{"formula": "Zr₂Ir₃Ca₃ intermetallic", "sg": "#194", "case": "(101̄0) slab", "xc": "ML-r2SCAN", "E_surf [J/m2]": 0.93}
{"formula": "K₆Si₂O₇", "sg": "#167", "case": "(011̄8) slab", "xc": "ML-r2SCAN", "E_surf [J/m2]": 0.50}
{"formula": "tin vanadium oxide Sn₂V₂O₇", "sg": "#2", "case": "(001) slab", "xc": "ML-r²SCAN+rVV10", "E_surf [J/m2]": 0.70}
{"formula": "thallium vanadium oxide Tl₇VO₁₂", "sg": "#15", "case": "(110) slab", "xc": "ML-r2SCAN", "E_surf [J/m2]": 0.60}
{"formula": "samarium manganese boride SmMnB₄", "sg": "#55", "case": "(121) slab", "xc": "ML-r2SCAN", "E_surf [J/m2]": 2.20}
{"formula": "WLi₅SbSe₈", "sg": "#5", "case": "(101̄) slab", "xc": "ML-r²SCAN+rVV10", "E_surf [J/m2]": 0.30}
{"formula": "RhGeSb", "sg": "#14", "case": "(001) slab", "xc": "ML-r2SCAN", "E_surf [J/m2]": 1.04}
{"formula": "barium tin nitride Ba₃SnN₃", "sg": "#148", "case": "(112̄0) slab", "xc": "ML-r2SCAN", "E_surf [J/m2]": 0.53}